Surrogate-model predictions for materials that may not exist (not first-principles results)

Compound & Symmetry & Case & Functional & Result \\
\hline
InSn5Te4 & I4/mmm & (101) surface & ML-r2SCAN+D4 & work function 4.30 eV \\
Ba5O10Ru2 & P6_3/mmc & neutral V_Ba, Ba-rich conditions & ML-r2SCAN+rVV10 & defect formation energy 6.86 eV \\
CaF6Pb & Fm-3m & - & ML-r2SCAN & mean electron mass 0.97 m_e \\
NiSn2Ti5 & I4/mcm & - & ML-PBEsol & bulk modulus 126 GPa \\